ML-r2SCAN+rVV10 with HSE06 band edges gives the 1L PbI2/Pd(111) interface (remark: this method failed a lab check) an Ec − EF at the interface of 0.66 eV.

ML-r2SCAN+rVV10 with HSE06 band edges predicts that rhombohedral InSe(0001) on top of cubic CdSe(110) has a valence-band offset (InSe minus CdSe) of 0.38 eV.

ML-r2SCAN+rVV10 gives TaRb3Te8 (I-42m, no. 121) an electron effective mass of 1.30 m_e.

ML-r2SCAN+rVV10 predicts that amorphous Si31Ge23Te46 (remark: a learned potential made the glass) has a formation energy per atom of 0.08 eV/atom.

ML-DFT-HSE06 predicts that the NiBi12O20(101) surface (C2, no. 5) (from the bulk band edges) has an ionization potential (IP) of 5.69 eV.

ML-r2SCAN+rVV10 gives SbTe2Se6 (P-31m) a modulus of elasticity in shear of 14.5 GPa.

ML-r2SCAN+rVV10 predicts that Ti15.04Ta11.52La4.48Nb0.96O68 glass (remark: a learned potential made the glass) has a formation energy per atom of -3.27 eV/atom.

ML-DFT-r2SCAN gives Zr2B (R-3m, no. 166) an electrical resistivity at 300 K of 41.4 uOhm cm.

ML-r2SCAN with HSE06 band edges gives an YPb3/β-Ga2O3(100) stack (remark: this method failed a lab check) an Ec − EF at the interface of 0.21 eV.

ML-r2SCAN+rVV10 predicts that LaCuS2 (Pnma) (temperature: 300) has a mean κ_lat at 300 K with no phonon–isotope scattering (r2SCAN phonon BTE) of 1.33 W m-1 K-1.

ML-DFT-r2SCAN gives NaAt·2H2O (P-1, no. 2) an optical dielectric constant of 2.77.

ML-r2SCAN+rVV10 gives the BeMgSe2(011) surface (C2221, no. 20) an ionization potential (IP) of 6.39 eV.